Estimated by a model fitted to DFT

Pm3̄n V₃Si(100)/P3₂21 SiO₂(011̄1) by ML-r2SCAN+rVV10 (remark: this method failed a lab check: work of separation) => work of separation 2.35 J/m²
P6₂22 NbSi₂(101̄0)/P4̄2₁m BaS₃(001) by ML-r2SCAN+rVV10 (remark: this method failed a lab check: work of separation) => work of separation 2.36 J/m²
Pm3̄m ZrRu(100)/P4/mmm MnAl(001) by ML-r2SCAN+rVV10 => work of separation 4.6 J/m²
Fm-3m LaP(100) on Fm-3m BaO(100) by ML-r2SCAN+rVV10 => work of separation 0.63 J/m²
Cd(0001) on PdSi(011) (MnP structure) by ML-r2SCAN+rVV10 (remark: this method has passed no lab check, and failed one on pairs that react) => work of separation 1.58 J/m²
Pnnm FeAs₂(010)/I4₁/amd TiO₂(101) by ML-r2SCAN+rVV10 => work of separation 0.49 J/m²
Pmmn Cu3Al(001) on Pnma Cs2S(101) by ML-r2SCAN+rVV10 (remark: this method failed a lab check: work of separation) => work of separation 0.6 J/m²
P6/mmm SrPd5(0001) on Pm-3m ScPd3(111) by ML-r2SCAN+rVV10 => work of separation 3.55 J/m²